Estimates for ideal, clean interfaces

We ran ML-predicted r2SCAN+rVV10 on Fm-3m Li2S(110) on P63/mmc CuScO2(11-22) and found that its ideal work of separation (W_sep) is 1.18 J m⁻².